Surrogate-model predictions for materials that may not exist

ML-r²SCAN+rVV10 run on Zn₃TeS₂ (001) surface (space group Fdd2, #43), from the bulk band edges finished: electron affinity = 3.62 eV
ML-r2SCAN run on GaCu₄SiC₂ (space group P-6m2, #187) finished: cohesive energy of the solid = 4.62 eV/atom
ML-r2SCAN run on Zn₂Au₆Li (space group R-3m, #166) finished: reflectivity (650 nm) = 86.0 %
ML-r2SCAN run on Sn₂CdBeP₄ (100) surface (space group I-4, #82), from the bulk band edges finished: electron affinity = 4.08 eV
ML-r²SCAN+U run on Co₂Ba₂RbF₁₁ (space group I-4m2, #119) finished: E(VB) − E(VB−1) in the spin channel of the valence-band maximum = 0.004 eV
ML-r²SCAN with spin–orbit coupling run on BeBa₂O₃ (space group Ima2, #46) finished: conduction-band spin splitting Δc = 0.0 meV
ML-r²SCAN+rVV10 run on LiCl(100) [Fm-3m] on CdP₂(100) [Pna2₁], fit 2 finished: interfacial dipole shift = -0.45 eV
ML-r2SCAN run on TeAs2 (space group C2) finished: r2SCAN-calculated gap in the absence of spin-orbit effects = 0.56 eV